A fitted model's guesses for materials that may not exist (not calculations)

[ML-r²SCAN+rVV10] monoclinic C8H6Ga2CuN2 (space group C2/m, no. 12): modulus of rigidity (G) = 9.2 GPa
[ML-r²SCAN+rVV10] 59.2SiO2·26.1Ga2O3·14.8La2O3 glass (remark: a learned potential made the glass): E = 76 GPa
[ML-r²SCAN+rVV10] BiVO4(010) (C2/c)/AlF3(01-12) (R-3c) (remark: this method failed a lab check): work of separation (WoS) = 1.28 J/m2
[ML-r2SCAN] CoTe2O5 (space group Pbcn): optical permittivity ε_opt = 4.85